Compound & Functional & Areal energy density of the interface [J/m2] \\
\hline
Cr3Si/GaAs (001) interface & ML-DFT (r2SCAN) & 2.12 \\
LaRh2/Si (001) interface, with interfacial In & ML-DFT (r2SCAN) & -0.61 \\
PtSn/Cd2SeTe (001) interface & ML-DFT (r2SCAN) & 0.81 \\
Mg2Y/H-terminated diamond (001) interface & ML-DFT (r2SCAN) & 1.09 \\
VN/AlAs (110) interface & ML-DFT (r2SCAN) & 0.90 \\
CoIn2 on AlGaAs2(001) & ML-DFT (r2SCAN) & 0.67 \\
GdSi2/In2AsP (001) interface & ML-DFT (r2SCAN) & -0.52 \\
ScNi2/Ge (110) interface & ML-DFT (r2SCAN) & 0.04 \\
TaB/Cd2SeTe (001) interface & ML-DFT (r2SCAN) & 1.83 \\
Er3Si5/ZnO (10-10) interface & ML-DFT (r2SCAN) & -3.59 \\
NbO on diamond(001) & ML-DFT (r2SCAN) & 2.84 \\
YZn/β-Ga2O3 (001) interface & ML-DFT (r2SCAN) & -4.21 \\
Zr3In/In2AsP (110) interface & ML-DFT (r2SCAN) & -0.70 \\
LaZn4/GaN (10-10) interface & ML-DFT (r2SCAN) & 0.78 \\
VPd2 on InGaP2(001) & ML-DFT (r2SCAN) & -0.05 \\
PdGa5/AlGaAs2 (001) interface & ML-DFT (r2SCAN) & 0.56 \\
LuSi on CdS(10-10) & ML-DFT (r2SCAN) & -1.17 \\
Ti2In5/GaN (000-1) interface & ML-DFT (r2SCAN) & 0.72 \\
W2B on O-terminated diamond(001) & ML-DFT (r2SCAN) & -1.01 \\
Hf/c-BN (110) interface & ML-DFT (r2SCAN) & 1.33 \\
CrB/β-Ga2O3 (001) interface & ML-DFT (r2SCAN) & 2.68 \\
Gd on AlGaN2(10-10) & ML-DFT (r2SCAN) & -2.09 \\
La3In/ZnO (000-1) interface & ML-DFT (r2SCAN) & -6.32 \\
ZrNi2Si2/ZnTe (001) interface & ML-DFT (r2SCAN) & 1.11 \\
NbB2 on AlSb(001) & ML-DFT (r2SCAN) & 1.36 \\
NbRh/AlGaN2 (000-1) interface & ML-DFT (r2SCAN) & 0.54 \\
Ag3Sn/F-terminated diamond (001) interface & ML-DFT (r2SCAN) & -3.43 \\
Rh/β-Ga2O3 (010) interface & ML-DFT (r2SCAN) & 2.44 \\
PdGe/α-Ga2O3 (0001) interface & ML-DFT (r2SCAN) & 1.48 \\
Fe3Sn on diamond(110) & ML-DFT (r2SCAN) & 4.48 \\
Zr3Cu4Si2/ZnS (001) interface & ML-DFT (r2SCAN) & -0.09 \\
ScCo on 4H-SiC(0001) & ML-DFT (r2SCAN) & 1.52 \\